Ti₂Zn₃Pt₁₂Au₇ (P2₁/m) by ML-r2SCAN => Drude plasma energy (maximum over directions) 4.5 eV